Sn2S3(001)/Bi2GeTe4(0001) stack by ML-r2SCAN+rVV10 → minimum distance across the interface d_min 3.5 Å